Estimated by a model fitted to DFT

Task: estimate the ML-predicted r2SCAN+rVV10 result for Fm-3m YSb(100) on R-3m SrSn2As2(0001).
Answer: work of separation 0.5 J/m²

Task: estimate the ML-predicted r2SCAN+rVV10 result for the TbMg(110) (Pm3̄m)/Ca₂GeO₄(010) (Pnma) interface (remark: this method failed a lab check: work of separation).
Answer: work of separation 1.2 J/m²

Task: estimate the ML-predicted r2SCAN+rVV10 result for I4/mmm Hf3Te2(001) on Fm-3m Pt(111).
Answer: work of separation 1.3 J/m²

Q: What does ML-predicted r2SCAN+rVV10 give for the Ti₃InN(110) (Pm3̄m)/Po(100) (Pm3̄m) interface?
A: The work of separation is 2.8 J/m².

Task: estimate the ML-predicted r2SCAN+rVV10 result for Pnma IrGe(001) on Imm2 Cu2GeTe3(121).
Answer: work of separation 1.4 J/m²

Task: estimate the ML-predicted r2SCAN+rVV10 result for Pnma HfSi(110) on R-3m RbSmO2(10-14) (remark: this method failed a lab check: work of separation).
Answer: work of separation 1.2 J/m²

Q: What does ML-predicted r2SCAN+rVV10 give for Pm-3m ScRh3(110) on Pa-3 PdSb2(110)?
A: The work of separation is 3.7 J/m².

Q: What does ML-predicted r2SCAN+rVV10 give for the FeSe₂(101) (Pnnm)/ZnS(100) (F4̄3m) interface?
A: The work of separation is 0.4 J/m².

Q: What does ML-predicted r2SCAN+rVV10 give for Pt(001) deposited on MgB₂(101̄1) (remark: this method has passed no lab check, and failed one on pairs that react)?
A: The work of separation is 4.2 J/m².

Task: estimate the ML-predicted r2SCAN+rVV10 result for the TiSi₂(010) (Cmcm)/Nb₃Au(100) (Pm3̄n) interface.
Answer: work of separation 4.6 J/m²

Task: estimate the ML-predicted r2SCAN+rVV10 result for Pt(001) deposited on Ni₂Si(210) (remark: this method has passed no lab check, and failed one on pairs that react).
Answer: work of separation 4.5 J/m²

Q: What does ML-predicted r2SCAN+rVV10 give for Fm-3m Cu(111) on P63/mmc Ru(0001)?
A: The work of separation is 3.9 J/m².

Task: estimate the ML-predicted r2SCAN+rVV10 result for the Pd₂Si(0001) (P6̄2m)/MgPd(110) (Pm3̄m) interface.
Answer: work of separation 2.7 J/m²

Q: What does ML-predicted r2SCAN+rVV10 give for the MoB(001) (I4₁/amd)/Li₂Se(111) (Fm3̄m) interface (remark: this method failed a lab check: work of separation)?
A: The work of separation is 0.6 J/m².

Task: estimate the ML-predicted r2SCAN+rVV10 result for the PtTe(0001) (R3̄m)/HfTe₃(001) (P2₁/m) interface.
Answer: work of separation 0.4 J/m²

Q: What does ML-predicted r2SCAN+rVV10 give for the Co₂FeAl(110) (Fm3̄m)/CoS₂(100) (Pa3̄) interface?
A: The work of separation is 2.4 J/m².